Estimates for ideal, clean interfaces

V(110) on MoN(0001) (δ-MoN structure) was studied in estimated r2SCAN+rVV10 (remark: this method has passed no lab check, and failed one on pairs that react), where its work of interfacial separation per unit area equals 6.2 J m⁻².
YZn(100) deposited on Ba2PbO4(112) was studied in estimated r2SCAN+rVV10 (remark: this method failed a lab check: work of separation), where its interface separation energy equals 3.5 J m⁻².
NbSb2(001) deposited on LaSb5O12(10-14) was studied in estimated r2SCAN+rVV10 (remark: this method failed a lab check: work of separation), where its interface separation energy equals 2.6 J m⁻².
Pmmn CuTe(001) on Pa-3 PdAs2(110) was studied in estimated r2SCAN+rVV10, where its interface separation energy equals 0.4 J m⁻².
Pa(101) deposited on SnO2(101) was studied in estimated r2SCAN+rVV10 (remark: this method failed a lab check: work of separation), where its interface separation energy equals 6.8 J m⁻².
Within estimated r2SCAN+rVV10, NbAs(001) deposited on CaF2(111) (remark: this method failed a lab check: work of separation) is found to have an interface separation energy of 1.1 J m⁻².
Within estimated r2SCAN+rVV10, V6Si5(010) deposited on HfO2(010) [Pbca] (remark: this method failed a lab check: work of separation) is found to have an interface separation energy of 2.3 J m⁻².
PtSn(10-11) deposited on MgAl2Se4(0001) was studied in estimated r2SCAN+rVV10 (remark: this method failed a lab check: work of separation), where its interface separation energy equals 0.6 J m⁻².
BeSe(100) deposited on BaGeF6(01-12) was studied in estimated r2SCAN+rVV10, where its interface separation energy equals 0.8 J m⁻².
TaN(10-10) [P-62m] deposited on Ba2ZrS4(001) was studied in estimated r2SCAN+rVV10 (remark: this method failed a lab check: work of separation), where its interface separation energy equals 2.4 J m⁻².
Fm-3m Cu(100) on Fm-3m Mg2Ge(110) was studied in estimated r2SCAN+rVV10 (remark: this method failed a lab check: work of separation), where its interface separation energy equals 2.3 J m⁻².
Within estimated r2SCAN+rVV10, Th(111) deposited on ZnSe(100) (remark: this method failed a lab check: work of separation) is found to have an interface separation energy of 1.8 J m⁻².